Properties predicted by machine learning for real and hypothetical materials (not calculations):

According to ML-r²SCAN, a neutral B vacancy defect (Vac_B) in Ti2FeB2 (space group P4/mbm) (in the boron-rich limit) has a change of net moment of 0.0 μB.

At the ML-r²SCAN level, a neutral Ir vacancy in Al4IrO8 (space group C2/m) (Ir-rich) shows a change of net moment of 2.4 μB.

At the ML-r²SCAN level, a neutral Cu vacancy defect (Vac_Cu) in copper scandium oxide (CuScO2) (space group R-3m) (in the copper-rich limit) shows a change of net moment of 1.0 μB.

According to ML-r²SCAN, a neutral Cu vacancy defect (Vac_Cu) in CuNbO3 (space group R-3) (in the copper-rich limit) has a change of net moment of 1.0 μB.

According to ML-r²SCAN, a neutral O vacancy defect (Vac_O) in MgAs2O6 (space group P-31m) (in the oxygen-rich limit) has a change of net moment of 0.0 μB.

According to ML-r²SCAN, a neutral Cd vacancy defect (Vac_Cd) in ordered Cd0.25Mg0.75O (space group P3m1) (in the cadmium-rich limit) has a change of net moment of 1.8 μB.

At the ML-r²SCAN level, a neutral Nb vacancy defect (Vac_Nb) in FeNb3S6 (space group P6_3/mcm) (in the niobium-rich limit) shows a change of net moment of 0.1 μB.

According to ML-r²SCAN, a neutral Pd vacancy defect (Vac_Pd) in Ni3Pd4Zn (space group P4/mmm) (in the palladium-rich limit) has a change of net moment of -0.2 μB.

At the ML-r²SCAN level, a neutral Nb vacancy in Nb2C (space group Pbcn) (Nb-rich) shows a change of net moment of 0.0 μB.

According to ML-r²SCAN+rVV10, a neutral Y vacancy defect (Vac_Y) in Ba2YGaTe5 (space group Cmc2_1) (in the yttrium-rich limit) has a change of net moment of 0.9 μB.

According to ML-r²SCAN, a neutral O vacancy defect (Vac_O) in BaSr3Hf4O12 (space group P4/mmm) (in the oxygen-rich limit) has a change of net moment of 0.0 μB.

At the ML-r²SCAN level, a neutral Ba vacancy defect (Vac_Ba) in Ba2BiNbO6 (space group C2/m) (in the barium-rich limit) shows a change of net moment of 0.0 μB.

At the ML-r²SCAN level, a neutral Hf vacancy defect (Vac_Hf) in HfMo2Si2 (space group P4/mbm) (in the hafnium-rich limit) shows a change of net moment of 0.0 μB.

At the ML-r²SCAN level, a neutral Hf vacancy in TiHf9O20 (space group C2/m) (Hf-rich) shows a change of net moment of 0.1 μB.

According to ML-r²SCAN, a neutral Pt vacancy defect (Vac_Pt) in Rh3Pt (space group Pm-3n) (in the platinum-rich limit) has a change of net moment of 0.0 μB.

According to ML-r²SCAN, a neutral Tm vacancy defect (Vac_Tm) in Gd7TmO12 (space group I2_12_12_1) (in the thulium-rich limit) (remark: 4f moments left out) has a change of net moment of 0.0 μB.

According to ML-r²SCAN, a neutral vanadium vacancy defect (Va_V) in Nb4VS8 (space group P6_3/mmc) (in the vanadium-rich limit) has a change of net moment of -3.1 μB.

According to ML-r²SCAN, a neutral Se vacancy in Co3Sn2Se2 (space group R-3m) (Se-rich) has a change of net moment of -0.3 μB.

According to ML-r²SCAN, a neutral O vacancy defect (Vac_O) in TlNbO2Cl2 (space group Amm2) (in the oxygen-rich limit) has a change of net moment of 0.0 μB.

According to ML-r²SCAN, a neutral Pd vacancy defect (Vac_Pd) in MgPdAl (space group Imma) (in the palladium-rich limit) has a change of net moment of 0.0 μB.

At the ML-r²SCAN level, a neutral Zn vacancy defect (Vac_Zn) in zinc disulfide (ZnS2) (space group C2/c) (in the zinc-rich limit) shows a change of net moment of 0.0 μB.

At the ML-r²SCAN level, a neutral P vacancy defect (Vac_P) in ordered Ga0.5Al0.5P (space group R3m) (in the phosphorus-rich limit) shows a change of net moment of 1.0 μB.

According to ML-r²SCAN, a neutral N vacancy in W2N (space group R3) (N-rich) has a change of net moment of 0.0 μB.

At the ML-r²SCAN level, a neutral S vacancy defect (Vac_S) in Sb4CS (space group P2/m) (in the sulfur-rich limit) shows a change of net moment of 0.0 μB.